# Values estimated by a neural network (not simulated directly)

the Au₃Cu/AlGaAs₂(001) contact was studied in ML-r2SCAN with HSE06 band edges (remark: this method failed a lab check), where its Schottky barrier height for electrons equals 1.08 eV.

Within ML-r2SCAN with HSE06 band edges, the MgLa/AlN(101̄0) contact (remark: this method failed a lab check) is found to have a Schottky barrier height for electrons of 2.53 eV.

Within ML-r2SCAN with HSE06 band edges, the MoNi₃/c-BN(001) contact (remark: this method failed a lab check) is found to have a Schottky barrier height for electrons of 3.51 eV.

the V₂AlC/AlGaN₂(0001̄) contact was studied in ML-r2SCAN with HSE06 band edges (remark: this method failed a lab check), where its Schottky barrier height for electrons equals 1.32 eV.

the NbRh/Si(111) contact was studied in ML-r2SCAN with HSE06 band edges (remark: this method failed a lab check), where its Schottky barrier height for electrons equals 0.52 eV.

Fe2As on O-terminated diamond(001) was studied in ML-r2SCAN with HSE06 band edges (remark: this method failed a lab check), where its Schottky barrier height for electrons equals 2.90 eV.

the Mg₂Er/4H-SiC(0001) contact was studied in ML-r2SCAN with HSE06 band edges (remark: this method failed a lab check; 4f levels left out), where its Schottky barrier height for electrons equals 1.23 eV.

Hf2Ni on F-terminated diamond(111) was studied in ML-r2SCAN with HSE06 band edges (remark: this method failed a lab check), where its Schottky barrier height for electrons equals 0.49 eV.

Within ML-r2SCAN with HSE06 band edges, the Y/ZnO(101̄0) contact (remark: this method failed a lab check) is found to have a Schottky barrier height for electrons of -0.12 eV.

Within ML-r2SCAN with HSE06 band edges, Y5Si3 on Ge(001) (remark: this method failed a lab check) is found to have a Schottky barrier height for electrons of 0.28 eV.

the Au₂Ga/GaN(101̄0) contact was studied in ML-r2SCAN with HSE06 band edges (remark: this method failed a lab check), where its Schottky barrier height for electrons equals 1.01 eV.

TiAl3 on H-terminated diamond(111) was studied in ML-r2SCAN with HSE06 band edges (remark: this method failed a lab check), where its Schottky barrier height for electrons equals 4.82 eV.

Within ML-r2SCAN with HSE06 band edges, LaZn on InAlP2(001) (remark: this method failed a lab check) is found to have a Schottky barrier height for electrons of 0.70 eV.

the Y₅Ge₃/diamond(110) contact was studied in ML-r2SCAN with HSE06 band edges (remark: this method failed a lab check), where its Schottky barrier height for electrons equals 4.12 eV.

Within ML-r2SCAN with HSE06 band edges, the LaZn₅/Si(111) contact (remark: this method failed a lab check) is found to have a Schottky barrier height for electrons of 0.41 eV.

the PtSb/AlAs(110) contact was studied in ML-r2SCAN with HSE06 band edges (remark: this method failed a lab check), where its Schottky barrier height for electrons equals 1.02 eV.